Rough figures, taken from calculations and perturbed at random

| Crystal | Space group | Case | Theory | Remark | Result |
|---|---|---|---|---|---|
| tetragonal SrTiO3 | I4/mcm | Nb on Ti's site next to Sc on Ti's site | approximate HSE06 hybrid DFT | sensitive to the host's soft mode; the perfect host can distort, which the reference lacks | binding energy (positive if they attract) (between neutral defects) 2.78 eV |
| wurtzite GaN | P63mc | Be on Ga's site next to Ca on Ga's site | approximate HSE06 hybrid DFT | - | binding energy (positive if they attract) (Be_Ga(-1) + Ca_Ga(0) → Be_Ga–Ca_Ga(-1)) 0.9 eV |
| InGaZnO4 | P2/m | Li on Zn's site next to Li on Zn's site, an ordered alloy | approximate HSE06 hybrid DFT | the host may rearrange around Li_Zn–Li_Zn(+1); a lower state of Li_Zn–Li_Zn(+1) may be missing | binding energy (positive if they attract) (Li_Zn(0) + Li_Zn(+1) → Li_Zn–Li_Zn(+1)) 0.11 eV |
| AlN | - | Zn_{Al}–V_{N} | approximate HSE06 hybrid DFT | - | binding energy (positive if they attract) (Zn_Al(-1) + v_N(-1) → Zn_Al–v_N(-2)) 0.37 eV |
| GaP | - | N_{P}–Hᵢ | approximate HSE06 hybrid DFT | - | binding energy (positive if they attract) (N_P(0) + H_i(0) → N_P–H_i(0)) 1.18 eV |
| HfZrO4 | Pc | Ti on Hf's site next to Y on Hf's site, an ordered alloy | approximate HSE06 hybrid DFT | - | binding energy (positive if they attract) (Fermi level at mid-gap) 0.32 eV |
| Ge | - | Bi_{Ge}–C_{Ge} | approximate HSE06 hybrid DFT | - | binding energy (positive if they attract) (Bi_Ge(+1) + C_Ge(0) + 2 e⁻ → Bi_Ge–C_Ge(-1)) 0.77 eV |
| monoclinic HfO2 | P21/c | Lu on Hf's site next to Lu on Hf's site | approximate HSE06 hybrid DFT | the host may rearrange around Lu_Hf–Lu_Hf(0) | binding energy (positive if they attract) (Lu_Hf(0) + Lu_Hf(0) → Lu_Hf–Lu_Hf(0)) 1.31 eV |